Estimates from a network trained on simulations for materials that may not exist.

ML-r2SCAN+rVV10 predicts that Cu3PdSbS5 (P4mm, no. 99) has a ΔE_f of -0.3 eV/atom.
ML-r2SCAN+U predicts that GeCu2TeO6 (C2/c, no. 15) has a predicted VBM–CBM gap of 1.6 eV.
ML-DFT-r2SCAN gives stannous sulfide (SnS) (P21/c, no. 14) an electronic dielectric permittivity ε_el (r2SCAN meta-GGA) of 12.
an ML model of a learned potential predicts that amorphous As53Sb14Se33 has a volumetric mass density of 4.7 g/cm3.
ML-r2SCAN+rVV10 gives amorphous Ge–Te–Se (24 at.% Ge, 20 at.% Te and 56 at.% Se) (remark: a learned potential made the glass) a volumetric mass density of 4.5 g/cm3.
ML-DFT-r2SCAN gives CaNi3Pt (Cmmm, no. 65) a ΔE_f of -0.3 eV/atom.
ML-r2SCAN+rVV10 predicts that amorphous Hf-La-Si-O-N (cation ratio Hf:La:Si = 64:18:18, N/(N+O) = 0.28) (remark: a learned potential made the glass) has an E of 128 GPa.
ML-DFT-HSE06 gives Pb on Bi's site in Bi2O3 (P-421c) (remark: further charges may be stable) a (0/1+) donor level above the valence band of 0.7 eV.
ML-DFT-r2SCAN gives LuIrO4 (P21/c, no. 14) (remark: without LO-TO splitting) a top zone-centre optical mode of 733 1/cm.
ML-r2SCAN with hybrid band edges gives Sc0.7Ta0.3O1.54N0.17 on GaN (remark: a learned potential made the glass; this method failed a lab check) a conduction-band offset ΔE_c (barrier for electrons) of 1.4 eV.
ML-r2SCAN+D4 predicts that ScPS3 (P21/m, no. 11) has an isotopically pure average lattice thermal conductivity at 300 K (r2SCAN, BTE) of 7 W m⁻¹ K⁻¹.
ML-DD-RSH-CAM predicts that H in an interstitial position in Ba5Pt2O9 (P321, no. 150) (remark: further charges may be stable) has a (1-/0) acceptor level above the valence band of 3.0 eV.